Predictions of a model fitted to DFT for real and hypothetical materials

ML-r2SCAN with HSE06's shift run on amorphous Te0.6Zr0.18Y0.15La0.07O1.89 (remark: a learned potential made the glass; this method failed a lab check) finished: estimated Tauc band gap = 3.79 eV